Machine-learning estimates, not calculations

Task: estimate the surrogate r2SCAN+rVV10 result for the Cu(001)/Si-ended RuSi(111) (caesium chloride type) interface (remark: this method has passed no lab check, and failed one on pairs that react).
Answer: work of separation W_sep 3.25 J/m2